Surrogate-model predictions

estimated r2SCAN+rVV10 predicts that a ThRh3(110) (Pm-3m)/Bi2In4S9(001) (P21/m) junction (remark: this method failed a lab check: work of separation) has a work of separation of 2.79 J/m².
estimated r2SCAN+rVV10 predicts that a TmTl(111) (Pm-3m)/CaMg2Bi2(0001) (P-3m1) junction (remark: this method failed a lab check: work of separation) has a work of separation of 1.26 J/m².
estimated r2SCAN+rVV10 predicts that a TmMg(100) (Pm-3m)/Rh(111) (Fm-3m) junction has a work of separation of 4.45 J/m².
estimated r2SCAN+rVV10 gives a Ti2AlC(0001) (P63/mmc)/Pd3S(111) (Cmcm) junction a work of separation of 4.56 J/m².
estimated r2SCAN+rVV10 predicts that a Ta2C(01-11) (P-3m1)/Ti3Al(0001) (P63/mmc) junction has a work of separation of 4.03 J/m².
estimated r2SCAN+rVV10 gives P4/mmm TiAl(110) on P63/mmc TaS2(0001) a work of separation of 2.11 J/m².
estimated r2SCAN+rVV10 gives a Ni(111) (Fm-3m)/InP(100) (F-43m) junction (remark: this method failed a lab check: work of separation) a work of separation of 2.59 J/m².
estimated r2SCAN+rVV10 predicts that a BN(0001) (P63/mmc)/TlI(001) (Cmcm) junction has a work of separation of 0.27 J/m².